Estimates, from a fitted model

For each compound: ML-estimated bulk modulus K [GPa]; ML-estimated volume per atom [Å³ per atom]; ML-estimated thermal conductivity [W/mK]
Al4GeC4 = 167 11.7 11.4
K3Tb2I9 = 12.6 43 0.486
Er0.9Gd0.1As = 87 24 2.85
CeMn2 = 68 18.2 5.5
Sc6SiGe3Te7 = 47.4 25 1.45
V4Mo2O = 242 13.0 19.9
Na3InF6 = 41.8 13.6 2.83
Cu3Mg = 101 13.4 202
Al0.19Sc0.81O2H = 117 9.7 3.60
InBN3 = 112 12.1 9.9
Ca2Y2Ge3O11 = 115 13.2 3.63
Er2Os2O7 = 198 11.9 3.53
PdP0.02Sb1.98 = 106 22 12.5
Rb2Ni3Te4 (Fddd) = 22.0 29 1.38
CsGd2 = 12.4 48 1.66
CsIn2Au4 = 53 24 12.6
Ba3P0.85As0.15O4.8 = 72 17.5 1.36
Fe2.7Co0.3N1.1 = 173 10.3 8.1
Rb2H = 5.8 42 17.7
Eu2Ge3F12 = 36.0 15.1 1.33
KCrSi2O6 = 105 11.9 4.14
CoH2WO5 = 73 10.3 2.33
Ti7O8P4 = 138 12.7 3.98
scandium(III) iodide (ScI3) (C2/m) = 13.8 38 1.26